Machine-learning estimates, not calculations

estimated r2SCAN+rVV10 run on TiSi2(010) (Cmcm) deposited on Fe2O3(0001) (remark: this method failed a lab check: work of separation) finished: ideal work of separation (W_sep) = 2.48 J/m²
estimated r2SCAN+rVV10 run on Pb(111) deposited on BaZnOS(110) (remark: this method failed a lab check: work of separation) finished: ideal work of separation (W_sep) = 0.85 J/m²
estimated r2SCAN+rVV10 run on tetragonal HfO2(100) deposited on cubic ZnS(100) finished: ideal work of separation (W_sep) = 1.18 J/m²
estimated r2SCAN+rVV10 run on CoPt(100) deposited on TaNi2(001) finished: ideal work of separation (W_sep) = 4.43 J/m²
estimated r2SCAN+rVV10 run on HfMo2(110) deposited on RbDyO2(10-14) (remark: this method failed a lab check: work of separation) finished: ideal work of separation (W_sep) = 1.87 J/m²
estimated r2SCAN+rVV10 run on Zr5Al3C(0001) deposited on RbYS2(0001) (remark: this method failed a lab check: work of separation) finished: ideal work of separation (W_sep) = 0.65 J/m²
estimated r2SCAN+rVV10 run on R-3m KTbS2(10-14) on P21 Te2O5(001) finished: ideal work of separation (W_sep) = 0.56 J/m²
estimated r2SCAN+rVV10 run on SiTe2(0001) deposited on Ti2O(01-11) finished: ideal work of separation (W_sep) = 2.07 J/m²
estimated r2SCAN+rVV10 run on YbHg(110) deposited on Fe(110) finished: ideal work of separation (W_sep) = 2.6 J/m²
estimated r2SCAN+rVV10 run on Be(0001)/V-terminated VB2(0001) stack (remark: this method has passed no lab check, and failed one on pairs that react) finished: separation work = 4.8 J/m²
estimated r2SCAN+rVV10 run on VN(100) deposited on TaN(10-10) (P-6m2) finished: ideal work of separation (W_sep) = 3.19 J/m²
estimated r2SCAN+rVV10 run on LaGa2(10-11) deposited on LuPd(110) finished: ideal work of separation (W_sep) = 1.97 J/m²
estimated r2SCAN+rVV10 run on Pt(001)/YB6(111) stack (remark: this method has passed no lab check, and failed one on pairs that react) finished: separation work = 3.63 J/m²
estimated r2SCAN+rVV10 run on I4/mmm XeF2(101) on F-43m AlSb(110) finished: ideal work of separation (W_sep) = 2.41 J/m²
estimated r2SCAN+rVV10 run on Pbam Pb3O4(110) on Fm-3m Rb2PtCl6(111) finished: ideal work of separation (W_sep) = 0.31 J/m²
estimated r2SCAN+rVV10 run on I4/mcm Fe2B(001) on P4/mmm K2PtCl4(001) (remark: this method failed a lab check: work of separation) finished: ideal work of separation (W_sep) = 0.15 J/m²